Estimates, from a fitted model

Columns: ML-estimated volume per atom [Å³]; ML-estimated highest zone-centre phonon frequency [meV]; ML-estimated Debye θ [K]; ML-estimated thermal conductivity [W/(m K)]
As1 H2 O4 Rb1, 14.18 276 260 1.34
C6 Ni2 P2 S9, 22.4 179 220 4.57
F21 Hf4 Rb5, 16.56 74.0 230 1.54
Al2 Ni6 Yb3, 15.21 40.6 290 18.9
F2 K9 O32 Sm3 Zr12, 14.55 95.9 490 2.12
C3FH7O4P, 9.44 405 310 1.33
Ce2Cl6O19, 14.93 143 240 1.86
Cl1 H6 N1 Na1 O4 P1, 10.70 397 370 0.92
Cl1 H1 K2 O1, 20.9 262 250 1.48
Cs1 F4 In1, 18.09 63.7 240 1.93
PtRu2Si5Cl6O5, 20.7 128 230 3.25
Ta0.96W0.04Se2, 21.8 33.9 200 5.6
NaCBrO0.97S0.03, 21.4 219 180 1.46
B2 Cs3 H2 O13 P3, 14.54 249 310 1.37
NbO1.8S0.2, 12.30 95.5 510 2.30
Ni0.5Co0.5Fe3, 11.93 39.2 430 65